Estimates, from a fitted model

Columns: ML-estimated band gap [electron volts]; ML-estimated Debye temperature Θ_D [kelvin]; ML-estimated nanoindentation hardness [gigapascals]; ML-estimated modulus of compression [GPa]
Sr3Bi2Se2S4: 1.07 230 1.4 49
EuSi1.07Ge0.93O2N2: 2.50 450 11 110
NiO5Sm2Sr: 2.45 370 7.1 130
Cs4Ag9(SbO3)4: 2.52 160 2.2 31
triclinic SbI5 (space group P-1, No. 2): 1.53 98 0.52 9
LaSi2H7SO8: 5.53 390 2.5 47
NaTmSe2: 3.18 250 1.7 43
KCuGeS3: 2.16 250 2.0 32
I0.95Br0.05: 1.20 100 0.42 9
CsGaP2S6: 3.31 190 1.9 17
SrZnSeO: 3.07 290 3.0 65
Rb4CdI6: 4.11 100 0.38 11
LiInAsSe4: 1.90 180 1.7 24
triclinic MnH11C8Br3 (space group P-1, No. 2): 2.52 220 1.4 12
Al4GeSe7: 2.90 250 3.1 32
EuZnPO: 1.20 310 5.5 75